Surrogate-model predictions for materials that may not exist (not first-principles results):

When Ti3Mn15Cu10Sn2S40 (P-1) is calculated with ML-r2SCAN, the mean linear CTE at 300 K is 11.5 ppm/K.
When the point defect U_Si in Ag2ZnSiSe2S2 (C2, #5) is calculated with an ML model of the study of a defect (r2SCAN, against HSE06's band edges) (remark: further charges may be stable), the energy of formation of the defect with the Fermi energy at the gap centre, in the growth limit that favours it is 1.62 eV.
We ran ML-r2SCAN+U and HSE06 on MnReAsO7 (P-3, #147) and found that its high-frequency dielectric constant is 3.68.
When a dilute La dopant in metallic silver (Ag) is calculated with ML-r2SCAN, the enthalpy of dissolution of the solute from its elemental form is 0.04 eV.
We ran ML-r2SCAN on Sc2Li2S3 (10-14) (R-3m, #166) and found that its work function φ is 2.52 eV.
When HfVCr4 (311) (F-43m, #216) is calculated with ML-RPBE, the H adsorption energy (RPBE) is -0.98 eV.
When a-Ta2O5-Al2O3-La2O3 (molar ratio 92:5:3) is calculated with ML-r2SCAN+rVV10 (remark: a learned potential made the glass), the energy of formation ΔEf is -3.06 eV atom⁻¹.
We ran ML-r2SCAN on Sc3Ag2In9 (Immm, #71) and found that its estimated band gap is 0.00 eV.